Compound & Symmetry & Theory & C12 [GPa] \\
\hline
GaY$_{4}$ & #71 & ML-r2SCAN meta-GGA & 29 \\
Cd$_{2}$P$_{2}$O$_{7}$ (cadmium diphosphate) & #12 & ML-r2SCAN meta-GGA & 81 \\
Sn$_{3}$MgP$_{2}$ & #139 & ML-r2SCAN meta-GGA & 60 \\
La2Rh4SnGe3 & P-4m2 & ML-r2SCAN meta-GGA & 100 \\
HfZn2Sn6B12Ir12 & P4mm & ML-r2SCAN meta-GGA & 122 \\
MgSiN2 & P41212 & ML-r2SCAN meta-GGA & 114 \\
LaNiSn & #12 & ML-r2SCAN meta-GGA & 49 \\
La$_{4}$V$_{3}$O$_{10}$ & #139 & ML-r²SCAN+U & 108 \\
ordered LaRh$_{2}$Ge$_{0.5}$Si$_{1.5}$ & #200 & ML-r2SCAN meta-GGA & 113 \\
Fe$_{2}$MnPb & #107 & ML-r2SCAN meta-GGA & 66 \\
Pd$_{6}$GaTe & #123 & ML-r2SCAN meta-GGA & 140 \\
La4Mg4Bi3Pd17 & P4/mmm & ML-r2SCAN meta-GGA & 77 \\
ThCu2 & Fd-3m & ML-r2SCAN meta-GGA & 81 \\
SrAlBi & Pnma & ML-r²SCAN+rVV10 & 25 \\
ZnNi$_{2}$Te$_{2}$ & #11 & ML-r2SCAN meta-GGA & 39 \\
ordered BaGa$_{0.75}$In$_{0.25}$ & #25 & ML-r2SCAN meta-GGA & 15 \\
Al$_{5}$V$_{13}$Co$_{2}$Ru$_{2}$ & #200 & ML-r2SCAN meta-GGA & 120 \\
Ca3Y3Mg4CuPd & P-31m & ML-r2SCAN meta-GGA & 27 \\
Na2FeTlO4 & P2/m & ML-r2SCAN meta-GGA & 79 \\
Ba$_{5}$Gd$_{4}$Ga$_{5}$As$_{4}$ & #119 & ML-r²SCAN+rVV10 & 27 \\
Nb4Ta3Cr & P4/mmm & ML-r2SCAN meta-GGA & 146 \\
ScSiW$_{4}$ & #216 & ML-r2SCAN meta-GGA & 178 \\
C4H2Ag2O4 & P21/c & ML-r²SCAN+rVV10 & 30 \\
Na$_{6}$Mn$_{2}$Ge$_{3}$S$_{11}$ & #15 & ML-r2SCAN meta-GGA & 19 \\
Li2PdIn & F-43m & ML-r2SCAN meta-GGA & 61 \\
YNiAu$_{2}$ & #11 & ML-r2SCAN meta-GGA & 104 \\
YMg$_{2}$Au$_{3}$ & #164 & ML-r2SCAN meta-GGA & 71 \\
La$_{2}$PdPt$_{3}$Sn$_{2}$ & #156 & ML-r2SCAN meta-GGA & 103 \\
BaMgAgSi$_{2}$ & #119 & ML-r2SCAN meta-GGA & 28 \\
Mg$_{16}$Zn$_{7}$CoN$_{8}$ & #139 & ML-r2SCAN meta-GGA & 52 \\
Cu2Ga2Se3S & C2 & ML-r2SCAN meta-GGA & 59 \\
Be$_{2}$Co$_{3}$Si$_{4}$Ni$_{3}$Ge$_{4}$ & #123 & ML-r2SCAN meta-GGA & 119 \\